Learned estimates of DFT results for known or invented materials (not first-principles results):

When the (010) surface of K4CdAsP in Cm is calculated with ML-r2SCAN meta-GGA, the specific surface energy is 0.27 J m-2.

We ran ML-r2SCAN meta-GGA on BaZrIn4Ga4Ni in Imm2 and found that its intrinsic resistivity at 300 K is 36.9 μΩ-cm.

We ran ML-HSE06 hybrid DFT on Sr6Ca2Bi4PtAu2 in I-42d and found that its optical dielectric constant is 12.7.

When a (001)-oriented MgCo3Sn6P2Se4 surface in P1 is calculated with an ML model of the study of adsorption in HSE06+D4 (starting from r²SCAN's structures), the energy of adsorption of NH3 from the D4-corrected HSE06 hybrid functional is -1.11 eV.

We ran ML-r2SCAN meta-GGA on Zr3Ga on top of amorphous ZrO2 (remark: a learned potential made the glass; this method failed a lab check) and found that its eWF is 3.70 eV.

We ran ML-r2SCAN meta-GGA on Al20GaCo6Ni3 in Cm and found that its plasma energy ħω_p is 3.41 eV.

When AgHoS2 in R-3m is calculated with ML-r2SCAN meta-GGA, the optical dielectric constant is 6.26.

When a (01-12)-oriented GdRhF6 surface in R-3 (from the bulk band edges) is calculated with ML-r2SCAN meta-GGA, the ionization potential (IP) is 7.52 eV.

We ran ML-r²SCAN+rVV10 on a (10-18)-oriented Mg3BiAs2P surface in P6_3mc and found that its ionization potential (IP) is 4.48 eV.

We ran ML-r²SCAN+rVV10 on the cubic C (100)/La2O2Se (01-11) interface (remark: this method failed a lab check) and found that its separation work is 1.52 J m-2.

We ran ML-r²SCAN+rVV10 on Cs2Na2Ta2Ag2Se5S3 in C2 and found that its effective mass of a hole (m*h) is 1.77 m0.

We ran ML-r2SCAN meta-GGA on MnCr4AsN2 in P42nm and found that its bulk elastic modulus is 123 GPa.

When a film of Ga (010) on IrO2 (100) is calculated with ML-r²SCAN+rVV10 (remark: this method failed a lab check), the ideal work of separation (W_sep) is 3.03 J m-2.

When a (130)-oriented Cr6SiN4 surface in Cmcm is calculated with ML-RPBE, the adsorption energy of atomic hydrogen at the GGA-RPBE level is -0.45 eV.

We ran ML-r2SCAN meta-GGA on SrMg4Cu in Pmma and found that its plasma energy ħω_p is 4.48 eV.

When In on a SiGe (100) substrate is calculated with ML-r2SCAN meta-GGA, the interfacial energy σ is 0.52 J m-2.

When Pb8HfZr4Ti3O24 in I4mm is calculated with ML-r2SCAN meta-GGA (remark: without LO-TO splitting), the maximum zone-center phonon frequency (no LO-TO splitting) is 821 cm^-1.

We ran ML-r²SCANh on Mn2CrTe3 in Ibam (remark: without LO-TO splitting) and found that its maximum zone-center phonon frequency (no LO-TO splitting) is 249 cm^-1.

We ran ML-r2SCAN meta-GGA on amorphous zirconium-aluminum-silicon (59 at.% Zr, 20 at.% Al and 21 at.% Si) (remark: a learned potential made the glass) and found that its mass density is 5.45 g/cm^3.

When an amorphous SiO2/HfO2 gate stack with 75% Ta–25% In oxide dipole layer is calculated with ML-r2SCAN meta-GGA (remark: a learned potential made the glass; this method failed a lab check; the HfO2 is largely crystalline), the ΔVT is -0.159 V.

When amorphous Mg-Al-Si-O (cation ratio Mg:Al:Si = 53:29:18) is calculated with ML-r2SCAN meta-GGA (remark: a learned potential made the glass), the predicted bandgap energy with band tails included is 3.89 eV.

We ran ML-r²SCAN+rVV10 with HSE06 band edges on Fm-3m MgO(100) on F-43m CdTe(110), fit 2 and found that its VBO (MgO − CdTe) is -1.05 eV.

We ran ML-r²SCAN and r²SCAN+rVV10 on ordered Rb0.5Li0.5Br in Cmcm and found that its low-frequency dielectric constant is 6.05.

When amorphous germanium-arsenic-selenium (34 at.% Ge, 37 at.% As and 29 at.% Se) is calculated with ML-r²SCAN with HSE06's shift (remark: a learned potential made the glass; this method failed a lab check), the predicted Tauc band gap is 0.79 eV.

We ran ML-r2SCAN meta-GGA on Sr2RhIr in P4/mmm and found that its ΔEf is -0.06 eV/atom.

When BiErO3 in R3c is calculated with ML-r2SCAN meta-GGA (remark: without LO-TO splitting), the maximum zone-center phonon frequency (no LO-TO splitting) is 626 cm^-1.

We ran ML-r2SCAN meta-GGA on ZrNiRhPd in F-43m and found that its ΔEf is -0.57 eV/atom.

When a N dopant on an O site (N_{O}) in Sr8MgNi3O12 in F-43m is calculated with ML-HSE06 hybrid DFT (remark: further charges may be stable), the acceptor ionization energy (0/-) is 2.01 eV.

We ran ML-r²SCAN+rVV10 on C15H16N2Se5S in P-1 and found that its predicted electronic band gap is 1.57 eV.

When TlScP2S6 in Fdd2 is calculated with ML-r²SCAN+rVV10 (remark: without LO-TO splitting), the maximum zone-center phonon frequency (no LO-TO splitting) is 611 cm^-1.

When Pm-3m KZnF3(100) on I4/mmm Bi2O2Se(112) is calculated with ML-r²SCAN+rVV10 with HSE06 band edges, the VBO (KZnF3 − Bi2O2Se) is -2.55 eV.

We ran ML-r2SCAN meta-GGA on Sc4CuS2 in P6_3/mmc and found that its predicted electronic band gap is 0.00 eV.